Estimated by a model fitted to DFT

Q: What does ML-HSE06 give for a complex of Y substituting for Hf and a V_Hf vacancy in monoclinic HfO2 (remark: shallow levels aren't counted)?
A: The (-1/-3) level measured from the valence band maximum is 2.16 eV.

Q: What does ML-HSE06 give for a complex of Ge occupying one La site and substitutional Sr on the Al site at nearest-neighbour separation in rhombohedral LaAlO3 (remark: shallow levels aren't counted)?
A: The ε(+3/+2) referenced to the valence band edge is 0.1 eV.

Q: What does ML-estimated HSE06 give for Cl on S's site next to Sn on Mo's site in molybdenite (MoS2) (P63/mmc) (remark: shallow levels aren't counted)?
A: The transition level above valence band (0/-1) is 0.16 eV.

Task: estimate the ML-predicted HSE06 result for Cl on N's site next to interstitial Fe in wurtzite AlN (P63mc) (remark: shallow levels aren't counted).
Answer: transition level above valence band (+3/+2) 1.94 eV

Q: What does ML-predicted HSE06 give for carbon in place of one silicon atom next to iron substituting for silicon in α-quartz SiO2 (P3221) (remark: shallow levels aren't counted)?
A: The ε(-1/-2) above the valence band maximum is 7.64 eV.

Q: What does ML-estimated HSE06 give for the 1NN complex of the P-on-Sn substitution with interstitial Sn in rutile SnO2 (remark: shallow levels aren't counted)?
A: The position of the +3/+2 level above the VBM is 2.37 eV.

Q: What does surrogate HSE06 give for the 1NN complex of a single S atom replacing Si with interstitial Li in diamond cubic Si (remark: shallow levels aren't counted)?
A: The +1/0 ionization level above the VBM is 1.05 eV.

Q: What does estimated HSE06 give for a nearest-neighbor pair of a carbon interstitial and a Ga_La substitution in A-La2O3 (remark: shallow levels aren't counted)?
A: The 0/-2 charge-state transition energy above the VBM is 3.65 eV.

Q: What does ML-predicted HSE06 give for a nearest-neighbor pair of platinum at a carbon site and an Al_Si substitution in 3C-SiC (F-43m) (remark: shallow levels aren't counted)?
A: The transition level for 0/-1 relative to the VBM is 1.93 eV.

Q: What does surrogate HSE06 give for the nearest-neighbour pair of the Se-on-C substitution and substitutional Sn on the C site in C (Fd-3m) (remark: shallow levels aren't counted)?
A: The ε(+1/0) − E_V is 3.05 eV.

Task: estimate the ML-predicted HSE06 result for S on O's site next to interstitial Fe in monoclinic ZrO2 (remark: shallow levels aren't counted).
Answer: ε(+5/+4) referenced to the valence band edge 1.18 eV

Task: estimate the ML-predicted HSE06 result for one Mo atom in place of a host Ti atom paired with Ta occupying one Ti site at nearest-neighbour distance in anatase TiO2 (remark: shallow levels aren't counted).
Answer: ε(+2/+1) above the valence band maximum 3.26 eV

Q: What does estimated HSE06 give for a complex of germanium substituting for gallium and interstitial gallium in beta-Ga2O3 (C2/m) (remark: shallow levels aren't counted)?
A: The location of ε(+2/0) above the valence band edge is 4 eV.

Task: estimate the surrogate HSE06 result for a complex of Ga on the Al sublattice and S at a site normally held by O at nearest-neighbour separation in theta-Al2O3 (C2/m) (remark: shallow levels aren't counted).
Answer: +3/+2 level relative to the VBM 0.22 eV

Task: estimate the ML-estimated HSE06 result for the Li interstitial in the first coordination shell of a vacancy left by a missing N atom in hexagonal GaN (remark: shallow levels aren't counted).
Answer: transition level above valence band (+1/0) 2.41 eV

Q: What does ML-predicted HSE06 give for a complex of a single Li atom replacing Ga and the Ta_Ga substitutional defect at nearest-neighbour separation in zinc-blende GaAs (remark: shallow levels aren't counted)?
A: The position of the 0/-1 level above the VBM is 1.12 eV.

Q: What does estimated HSE06 give for the C_N-Fe_i complex in bulk hexagonal BN (remark: shallow levels aren't counted)?
A: The +1/0 thermodynamic level (from VBM) is 2.52 eV.

Q: What does estimated HSE06 give for a vacancy on the Zn site paired with a Cu interstitial in wurtzite ZnO (remark: shallow levels aren't counted)?
A: The ε(+1/0) referenced to the valence band edge is 0.69 eV.

Q: What does surrogate HSE06 give for a nearest-neighbor pair of a Te atom occupying an O site and Cu on the Hf site in HfZrO4 (Pc) (an ordered alloy) (remark: shallow levels aren't counted)?
A: The ε(0/-1) − E_V is 2.43 eV.